At the ML-DFT-HSE06 level, MgO5SiTe (C2/c) shows an estimated least direct gap of 4.39 eV.

According to ML-DFT-r2SCAN, CoIr6Mo (P4/mmm) has a longitudinal sound speed of 5.60 km/s.